Predictions of a model fitted to DFT for known or invented materials (not simulated directly)

ML-r²SCAN run on sodium vanadium oxide Na₃VO₄ (C2/m) finished: energy difference between the first and second conduction bands = 0.02 eV
ML-r²SCAN run on CaCdPF (P4/nmm) finished: energy difference between the first and second conduction bands = 0.27 eV
ML-r²SCAN+rVV10 run on C2H3Cd2N3O5Se (C2/c) finished: energy difference between the first and second conduction bands = 0.45 eV
ML-r²SCAN+rVV10 run on potassium cadmium chloride K₃CdCl₅ (I4/mcm) finished: energy difference between the first and second conduction bands = 0.98 eV
ML-r²SCAN run on Y4P4S2O13 (Cmmm) finished: energy difference between the first and second conduction bands = 0.13 eV
ML-r²SCAN run on bismuth barium vanadium oxide Bi₃Ba₂V₃O₁₄ (R3̄m) finished: energy difference between the first and second conduction bands = 0.05 eV
ML-r²SCAN run on LiZr₂(PO₄)₃ (R3̄c) finished: energy difference between the first and second conduction bands = 0.01 eV
ML-r²SCAN+rVV10 run on potassium aluminum selenide KAlSe₂ (Fddd) finished: energy difference between the first and second conduction bands = 0.52 eV
ML-r²SCAN run on Ra₇Cl₂F₁₂ (P6̄) finished: energy difference between the first and second conduction bands = 0.77 eV
ML-r²SCAN+rVV10 run on ordered BaMgZr₀.₅Ti₀.₅Te₄ (I4̄) finished: energy difference between the first and second conduction bands = 0.07 eV
ML-r²SCAN run on Sr₃P₄O₁₃ (P1) finished: energy difference between the first and second conduction bands = 1.07 eV
ML-r²SCAN run on calcium titanium oxide Ca₂Ti₃O₈ (C2/m) finished: energy difference between the first and second conduction bands = 0.12 eV
ML-r²SCAN+rVV10 run on C8H8F4Br2N2 (P21/c) finished: energy difference between the first and second conduction bands = 0.00 eV
ML-r²SCAN+rVV10 run on InRh2Se3Br3 (C2/m) finished: energy difference between the first and second conduction bands = 0.31 eV
ML-r²SCAN+rVV10 run on rubidium potassium vanadium iodide RbKVI₃ (C2/m) finished: energy difference between the first and second conduction bands = 0.26 eV
ML-r²SCAN run on sodium gallium fluoride Na₅Ga₃F₁₄ (P6̄2m) finished: energy difference between the first and second conduction bands = 1.47 eV
ML-r²SCAN run on MgGaBO4 (P-1) finished: energy difference between the first and second conduction bands = 1.87 eV
ML-r²SCAN run on Ca3Nb6Sn2Se4S12 (Pna21) finished: energy difference between the first and second conduction bands = 0.01 eV
ML-r²SCAN run on SrBa₂SbN (Pmm2) finished: energy difference between the first and second conduction bands = 0.46 eV
ML-r²SCAN+rVV10 run on calcium bismuth zirconium sulfide CaBi₂ZrS₆ (Fdd2) finished: energy difference between the first and second conduction bands = 0.05 eV
ML-r²SCAN run on Y2GeO5 (C2/m) finished: energy difference between the first and second conduction bands = 1.00 eV
ML-r²SCAN+rVV10 run on YOCl (P4/nmm) finished: energy difference between the first and second conduction bands = 0.26 eV
ML-r²SCAN+rVV10 run on C7H8Cl3N (P21/c) finished: energy difference between the first and second conduction bands = 0.00 eV
ML-r²SCAN+rVV10 run on C₁₆K₁₃N₃O₃ (R3) finished: energy difference between the first and second conduction bands = 0.03 eV